Estimates for ideal, clean interfaces

ML-estimated r2SCAN+rVV10 run on Hf2Si (001) grown on BaHI (001) (remark: this method failed a lab check: work of separation) finished: work of separation = 0.7 J/m²
ML-estimated r2SCAN+rVV10 run on ZrN (100) grown on Sr3SiO (010) (remark: this method failed a lab check: work of separation) finished: work of separation = 1.2 J/m²
ML-estimated r2SCAN+rVV10 run on CaCO3 (10-11) grown on RbLuSe2 (10-14) finished: work of separation = 0.6 J/m²
ML-estimated r2SCAN+rVV10 run on Pnma Fe3C(110) on Pm-3m ZrRu(111) finished: work of separation = 4.5 J/m²
ML-estimated r2SCAN+rVV10 run on IrO2 (100) grown on HfGeO4 (112) (remark: this method failed a lab check: work of separation) finished: work of separation = 2.3 J/m²
ML-estimated r2SCAN+rVV10 run on R-3m Y2C(0001) on Fm-3m Al(100) finished: work of separation = 2.5 J/m²
ML-estimated r2SCAN+rVV10 run on Fe (110)/Ga2O3 (0001) (corundum type) stack (remark: this method failed a lab check: a work of adhesion's change between two substrates) finished: work of separation = 1.9 J/m²
ML-estimated r2SCAN+rVV10 run on Fe3Al2Si4 (010) grown on YN (100) (remark: this method failed a lab check: work of separation) finished: work of separation = 2.7 J/m²
ML-estimated r2SCAN+rVV10 run on Ra (110) grown on Th (111) finished: work of separation = 1 J/m²
ML-estimated r2SCAN+rVV10 run on Ti2AlC (0001) grown on Ga2Te5 (100) (remark: this method failed a lab check: work of separation) finished: work of separation = 2.7 J/m²
ML-estimated r2SCAN+rVV10 run on Y5Ge3 (10-10) grown on tetragonal MoO2 (100) finished: work of separation = 3 J/m²
ML-estimated r2SCAN+rVV10 run on Mo5Ge3 (100) grown on Pt (111) finished: work of separation = 3.7 J/m²
ML-estimated r2SCAN+rVV10 run on TbHg (100) grown on RbHoSe2 (10-14) (remark: this method failed a lab check: work of separation) finished: work of separation = 1.3 J/m²
ML-estimated r2SCAN+rVV10 run on Ta (110)/ilmenite-type MgTiO3 (10−14) stack (remark: this method failed a lab check: a work of adhesion's change between two substrates) finished: work of separation = 2 J/m²
ML-estimated r2SCAN+rVV10 run on NiSb2 (101) grown on P (010) (remark: this method failed a lab check: work of separation) finished: work of separation = 0.4 J/m²
ML-estimated r2SCAN+rVV10 run on Bi2Ir2O7 (100) grown on CuSe2 (010) finished: work of separation = 0.7 J/m²
ML-estimated r2SCAN+rVV10 run on LaMg (100) grown on NiSi2 (111) finished: work of separation = 2.9 J/m²
ML-estimated r2SCAN+rVV10 run on ErSb (100) grown on MoGe2 (100) finished: work of separation = 1.5 J/m²
ML-estimated r2SCAN+rVV10 run on Cu (111) grown on MgGeP2 (110) (remark: this method failed a lab check: work of separation) finished: work of separation = 1.9 J/m²
ML-estimated r2SCAN+rVV10 run on CuGaS2 (110) grown on Lu2Sn2O7 (110) finished: work of separation = 0.9 J/m²
ML-estimated r2SCAN+rVV10 run on Ta (110)/Si-ended W5Si3-type Mo5Si3 (110) stack (remark: this method has passed no lab check, and failed one on pairs that react) finished: work of separation = 4.5 J/m²
ML-estimated r2SCAN+rVV10 run on Th (100) grown on CdP2 (100) (remark: this method failed a lab check: work of separation) finished: work of separation = 1.7 J/m²
ML-estimated r2SCAN+rVV10 run on P21/c La2Si2O7(011) on Fm-3m Li2S(110) finished: work of separation = 0.9 J/m²
ML-estimated r2SCAN+rVV10 run on I41/amd Sn(101) on Pm-3m TbHg(110) finished: work of separation = 1.7 J/m²